Cu3O2Br2 in P21/c by ML-HSE → birefringence 0.152
MnCl in I-4m2 by ML-r²SCAN → size of the spin polarisation at Fermi level 0.9 %
Mg2Nb2Ge4Mo3O20 in C2/c by ML-HSE → electronic polarisability 45.0 Å³ per formula unit
LaCu2As2O4Mo2 in C2/m by ML-r²SCAN → permittivity at 633 nm (ε2) 7.9
Y6AuTe2 in Pnma by ML-r2SCAN+rVV10 → Poisson ratio 0.269
Cs2LiAlF6 in R-3m by ML-r²SCAN → hole Frohlich coupling 20.8
TeWO4 in Cm by ML-r2SCAN+rVV10 shifted to the HSE06 gap → birefringence at 589 nm 0.32
La3Ru3Cl2 in P21/c by ML-r²SCAN → states at Fermi level 0.421 per eV per atom
Mn3Co2O8 in Cmcm by ML-r2SCAN+U → distance to the next valence band of its spin 0.018 eV
C11H13Zn5 in C2/c by ML-r2SCAN+rVV10 shifted to the HSE06 gap → refractive index at 589 nm 2.01
PrPC2 in Amm2 by ML-r²SCAN → highest plasma frequency 4.11 eV
KSr5Ag6F24 in P-6m2 by ML-r²SCAN → widest phonon gap 14 cm-1
Pr3YHf5W3O25 in P-1, neutral O vacancy by ML-r²SCAN (remark: 4f moments left out) → change of the net moment by a vacancy 0.004 μB
interface of In0.25Al0.0625Ga0.6875As0.5P0.5 with Al0.25Ga0.75As0.8125P0.1875 (substrate: GaAs(110)) by ML-HSE06 + SOC → predicted first layer's gap 1.63 eV
orthorhombic MoP2(021)/tetragonal Ba2ZnN2(110) stack, lattice match 2 by ML-r2SCAN+rVV10 → shortest distance across 1.70 Å
Ni5In2Ge in Pbam by ML-r²SCAN → sunlight absorbed by an opaque piece 40.1 %
K5Na5Co4Se12O12 in P21/c by ML-r2SCAN+U → vibrational free energy (1000 K) -368 meV/atom
MgHfPt4 in C2/m by ML-r²SCAN → mean sound speed 2.34 km/s
In2SbS in Fddd by ML-r²SCAN → Young's modulus 64 GPa
ZrTe2Mo2Pt3 in P21/c by ML-r²SCAN → bulk over shear modulus 2.25
Sn2GeAs4 in P21 by ML-r2SCAN+rVV10 → zero point energy 28.3 meV/atom
Li9NO3 in Pm-3m by ML-r²SCAN → birefringence 0.000
o-HfO2 in Pca21, Cr_Hf defect by ML-r2SCAN, against HSE06's band edges → defect's deepest level, from the nearer band edge 2.03 eV
CaAgSb in F-43m by ML-r2SCAN + SOC → r2SCAN gap with the coupling 0.32 eV